# Predictions of a model fitted to DFT for known or invented materials (not calculations)

SrTiO3 (Cmcm, No. 63), (001) face, from the bulk band edges by ML-HSE06 -> electron affinity χ 2.33 eV
paratellurite (TeO2), (100) face, from the bulk band edges by ML-r2SCAN+rVV10 -> electron affinity χ 2.71 eV
MgLaCuSe2Te (Cmcm, No. 63), (010) face, from the bulk band edges by ML-r2SCAN -> electron affinity χ 3.71 eV
Sr2NiTeO6 (Fm-3m, No. 225), (111) face, from the bulk band edges by ML-HSE06 -> electron affinity χ 2.12 eV
CeSi2O6 (P2, No. 3), (111) face, from the bulk band edges by ML-r2SCAN -> electron affinity χ 5.95 eV
BaAsO2Cl (Cmcm, No. 63), (011) face, from the bulk band edges by ML-r2SCAN -> electron affinity χ 1.74 eV
AgInSbS (Cc, No. 9), (001) face, from the bulk band edges by ML-HSE06 -> electron affinity χ 4.41 eV
Y3InN4 (P2/c), (121) surface, from the bulk band edges by ML-HSE06 -> electron affinity χ 2.08 eV
ZnIn4N4S (R3m, No. 160), (01-120) face, from the bulk band edges by ML-r2SCAN+rVV10 -> electron affinity χ 5.04 eV
MgCd8HgS10 (R3m), (11-20) surface, from the bulk band edges by ML-HSE06 -> electron affinity χ 4.62 eV
K2Te3 (Pnma), (100) surface, from the bulk band edges by ML-HSE06 -> electron affinity χ 3.93 eV
Cs3VO2S2 (Imm2, No. 44), (130) face, from the bulk band edges by ML-HSE06 -> electron affinity χ 1.12 eV
La11Tm5O24 (F222, No. 22), (001) face, from the bulk band edges by ML-HSE06 (remark: 4f levels left out) -> electron affinity χ 0.16 eV
Sc4CuO7 (C2/m, No. 12), (001) face, from the bulk band edges by ML-r2SCAN -> electron affinity χ 4.75 eV
ZrTa2O6(O2) (F222, No. 22), (011) face, from the bulk band edges by ML-HSE06 -> electron affinity χ 5.22 eV
Li4MnFeO6 (C2, No. 5), (001) face, from the bulk band edges by ML-r2SCAN -> electron affinity χ 3.24 eV
ZnSiAs2 (I-42d, No. 122), (110) face, from the bulk band edges by ML-r2SCAN+rVV10 -> electron affinity χ 3.81 eV
K3Y3Sb4 (I-43d, No. 220), (211) face, from the bulk band edges by ML-r2SCAN -> electron affinity χ 2.34 eV
Ca3FeN3 (P6_3/m, No. 176), (10-10) face, from the bulk band edges by ML-r2SCAN -> electron affinity χ 2.23 eV
Sr2Ni4O9 (P2/c, No. 13), (001) face, from the bulk band edges by ML-r2SCAN+U -> electron affinity χ 3.89 eV
Be4Te3O (P1, No. 1), (001) face, from the bulk band edges by ML-r2SCAN -> electron affinity χ 3.12 eV
MgGeAsSb (Cc), (001) surface, from the bulk band edges by ML-r2SCAN -> electron affinity χ 3.99 eV
laurionite-type Ba(OH)Cl, (101) face, from the bulk band edges by ML-HSE06 -> electron affinity χ 0.78 eV
Pb2Ti3O8 (C2/m, No. 12), (11-1) face, from the bulk band edges by ML-r2SCAN+U -> electron affinity χ 3.47 eV